# Predictions of a model fitted to DFT for possibly hypothetical materials (not first-principles results)

TmNi₁₀Si₂ in #129 / ML-r2SCAN / reflectance (450 nm): 57.2 %
Li₄Sm₃Al₄ in #107 / ML-r2SCAN (remark: 4f moments left out) / net magnetic moment: 0.001 μB/atom
SrNi₅Si₂ in #12 / ML-r2SCAN / resistivity times mean free path: 16.0 ×10⁻¹⁶ Ω m²
LiLaOBr₂ in #129 / ML-r²SCAN shifted to the HSE06 gap / refractive index at 589 nm (along c): 1.95